Rh5 Ti3 in No. 123, Rh and Ti on each other's sites, charge: 0
functional: ML-r2SCAN meta-GGA
E_f (close antisite pair): 1.58 eV